{"compound": "AgS₄Sr₂Y", "space_group": "P2/m", "method": "ML-DFT (r2SCAN)", "estimated least direct gap [eV]": 1.70}
{"compound": "Mn2SiO5", "space_group": "Pmc21", "method": "ML-hybrid DFT (HSE06)", "estimated least direct gap [eV]": 2.88}
{"compound": "CaMnOS", "space_group": "Pnma", "method": "ML-GW (G₀W₀@r2SCAN)", "estimated least direct gap [eV]": 3.72}
{"compound": "Mn7(P3O6)2(OH)8", "space_group": "R-3", "method": "ML-r2SCAN+U+rVV10", "estimated least direct gap [eV]": 3.93}
{"compound": "RbTb2CuSe4", "space_group": "Cmcm", "method": "ML-hybrid DFT (HSE06)", "remark": "4f levels left out", "estimated least direct gap [eV]": 1.83}
{"compound": "H₂Hf₂O₅", "space_group": "P2₁/c", "method": "ML-hybrid DFT (HSE06)", "estimated least direct gap [eV]": 6.09}
{"compound": "Cu3SnSi2O9", "space_group": "P-1", "method": "ML-r2SCAN+U", "estimated least direct gap [eV]": 2.37}
{"compound": "BaCa₂La₆Te₁₂", "space_group": "I-42d", "method": "ML-r2SCAN+rVV10", "estimated least direct gap [eV]": 1.29}
{"compound": "thallium(I) metaborate", "space_group": "P-1", "method": "ML-DFT (r2SCAN)", "estimated least direct gap [eV]": 3.08}
{"compound": "GdIr₃S₆", "space_group": "C2/m", "method": "ML-hybrid DFT (HSE06)", "estimated least direct gap [eV]": 1.97}
{"compound": "Ca₂GaNaO₁₂Ti₂", "space_group": "P1", "method": "ML-hybrid DFT (HSE06)", "estimated least direct gap [eV]": 4.43}
{"compound": "O₆PtSn₂Zr", "space_group": "Pc", "method": "ML-r2SCAN+rVV10", "estimated least direct gap [eV]": 1.42}